According to ML-r2SCAN meta-GGA, ScCu₂Pd₂Pt₆ [P3̄m1, #164] has a plasma frequency of 4.71 eV. According to ML-r2SCAN meta-GGA, Zr2Ni5Ga4 [Fmmm] has a plasma frequency of 3.21 eV. According to ML-r2SCAN meta-GGA, MgMnRu₄Ga₂ [P4/mmm, #123] has a plasma frequency of 3.69 eV. According to ML-r2SCAN meta-GGA, WRh₅Ir₆ [Immm, #71] has a plasma frequency of 5.62 eV. At the ML-r2SCAN meta-GGA level, Ta3Ir3C [Fd-3m] shows a plasma frequency of 2.63 eV. At the ML-r2SCAN meta-GGA level, Ca₈Cu₂Bi [C2/m, #12] shows a plasma frequency of 2.18 eV. At the ML-r2SCAN meta-GGA level, Na₄CaMgZnSi₃ [I4̄2m, #121] shows a plasma frequency of 1.63 eV. At the ML-r2SCAN meta-GGA level, CaCr₄S₈ [R3̄m, #166] shows a plasma frequency of 1.32 eV.